Surrogate-model predictions

Within ML-predicted r²SCAN+rVV10, ScAl3(100) on CrB(111) is found to have a work of separation of 3.3 J/m².